Estimated by a model fitted to DFT

* hexagonal Zr$_{5}$Ge$_{3}$(0001) deposited on cubic MgAu(111): ML-estimated r2SCAN+rVV10 work of separation 3.03 J m⁻²